Approximate values: calculated results with some random noise added.

Using approximate DFT-r2SCAN, we find that the E(d = 3.96 Å) − E(nearest pair) for q = -1 (lowest found) for a S vacancy next to Ta replacing W in 2H-tungsten(IV) sulfide is -0.08 eV.
For V_B-mediated Zr_B diffusion in zinc-blende boron nitride (-2 charge state), the approximate DFT-r2SCAN barrier to long-range migration in three dimensions is 4.97 eV.
Modelling a S vacancy next to Al replacing Zn in zinc-blende ZnS with approximate DFT-HSE06, one finds that the metastable transition level ε(0/-) measured from the VBM is about 2.60 eV.
Next is cubic SrTiO₃(100) grown on orthorhombic SrBi₂Ta₂O₉(100), where approximate r²SCAN+rVV10 with HSE06 band edges puts the conduction band step from SrBi₂Ta₂O₉ to SrTiO₃ at about -0.5 eV.
With exchange and correlation described by approximate r²SCAN+rVV10, the interfacial work of separation for tetragonal AlGaAs₂(100) [zincblende (110)] with a hexagonal AuSn(10-11) overlayer (remark: this method failed a lab check: work of separation) is 1.28 J/m^2.
For the conduction band step from Rb₂CaH₄ to LiBr of cubic LiBr(100) grown on tetragonal Rb₂CaH₄(001), approximate r²SCAN+rVV10 with HSE06 band edges yields 1.1 eV.
The conduction band step from In₀.₁₈₇₅Al₀.₈₁₂₅N to Al₀.₁₂₅Ga₀.₈₇₅N obtained with approximate HSE06+SOC for In0.1875Al0.8125N/Al0.125Ga0.875N on GaN(0001) is about -0.1 eV.
The Eb for neutral defects (isolated defects minus complex) for Si at a substitutional site next to In at a substitutional site in germanium, according to approximate DFT-HSE06, is about 0.63 eV.
Going by approximate DFT-HSE06, the ΔE_seg (In₀.₅Ga₀.₅P bulk → interface) for Sb in place of P at the interface of In0.5Al0.5P on In0.5Ga0.5P(001) (1.55×10¹⁴ per cm²) should be about 0.02 eV.
The approximate DFT-HSE06 functional places the Eb for Mg_In[-] + Mo_In[2+] -> (Mg_In-Mo_In)[+] (isolated defects minus complex) for Mo replacing In next to Mg replacing In in c-diindium trioxide at 0.79 eV.
[approximate DFT-r2SCAN] The activation barrier for 3D migration (upper bound) for Gaᵢ diffusion in diamond-cubic carbon (+1 charge state) is about 3.29 eV.
The entry for MgS0.4375Te0.5625/Al0.875Ga0.125P0.0625Sb0.9375 on GaSb(110) (remark: this method failed a lab check: barrier for electrons) records the approximate HSE06+SOC conduction band step from MgS₀.₄₃₇₅Te₀.₅₆₂₅ to Al₀.₈₇₅Ga₀.₁₂₅P₀.₀₆₂₅Sb₀.₉₃₇₅ as about 0.19 eV.
Our approximate DFT-r2SCAN estimate of the solute–vacancy pair binding energy (negative = repulsive) for V_Nb-mediated Mn_Nb diffusion in columbium is about 0.2 eV.
